Machine-learning estimates, not calculations

1. SiC [P63mc], W migration by the vacancy mechanism, 4H, on C's site, paired with a vacancy of C, charge +2: ML-predicted r2SCAN meta-GGA migration barrier 4.61 eV
2. cubic ZnTe (zinc telluride) [F-43m, No. 216], interstitial Al diffusion, zinc-blende, q = 0: surrogate r2SCAN meta-GGA migration barrier 1.02 eV